Calculated results with some random noise added

[approximate hybrid DFT (HSE06)] zincblende InP, beryllium on the indium site next to a phosphorus monovacancy (Be_In–V_P): trap level E_t − E_v (0/+2) = 0.52 eV
[approximate hybrid DFT (HSE06)] wurtzite GaN, sulfur on the nitrogen site next to silicon on the gallium site (S_N–Si_Ga): E_b for (S_N–Si_Ga)⁺² formed from S_N⁺¹ + Si_Ga⁺¹ (energy cost of separating the pair) = -0.93 eV
[approximate hybrid DFT (HSE06)] alpha-quartz SiO2 in #154, fluorine on the oxygen site next to sulfur on the oxygen site (F_O–S_O) (remark: F_O–S_O(+1) has rearranged away from the named sites): E_b for (F_O–S_O)⁺¹ formed from F_O⁺¹ + S_O⁰ (energy cost of separating the pair) = 0.53 eV
[approximate DFT (r2SCAN)] C in #227, vacancy-assisted diffusion of substitutional gallium on carbon sites, diamond-cubic, q=-2, unpaired electrons: 1 (remark: r2SCAN's barrier changed by -0.39 eV from the smaller supercell to the larger, so it may not be converged in the cell's size): migration barrier for 3D diffusion = 8.82 eV
[approximate DFT (r2SCAN)] HfSiO4 in #141, palladium hopping between interstitial positions, zircon-type, q=0: migration energy barrier along the [0 0 1] direction = 0.15 eV
[approximate hybrid DFT (HSE06)] zincblende GaAs in #216, nitrogen on the arsenic site next to sulfur on the arsenic site (N_As–S_As): E_b for neutral pair from neutral constituents (energy cost of separating the pair) = 0.2 eV
[approximate hybrid DFT (HSE06)] monoclinic HfO2 in P21/c, Sn on Hf's site next to interstitial H: trap level E_t − E_v (−3/−1) = 4.9 eV
[approximate DFT (r2SCAN)] ZrO2 in #14, tin hopping between interstitial positions, monoclinic, q=0: migration energy barrier along the [1 0 1] direction = 1.9 eV
[approximate hybrid DFT (HSE06)] theta-Al2O3 in #12, hydrogen at an interstitial site (H_i): trap level E_t − E_v (−1/+1) = 4.7 eV
[approximate hybrid DFT (HSE06)] HfZrO4 in Pc, N on O's site next to Ta on Hf's site, an ordered alloy: E_b for (N_O–Ta_Hf)⁰ formed from N_O⁻¹ + Ta_Hf⁺¹ (energy cost of separating the pair) = 0.06 eV
[approximate DFT (r2SCAN)] TiO2 in #136, gold hopping between interstitial positions, rutile, q=+1: migration energy barrier along the [0 0 1] direction = 0.92 eV
[approximate hybrid DFT (HSE06)] 4H-SiC, chlorine on the carbon site next to a silicon monovacancy (Cl_C–V_Si): trap level E_t − E_v (0/+1) = 1.4 eV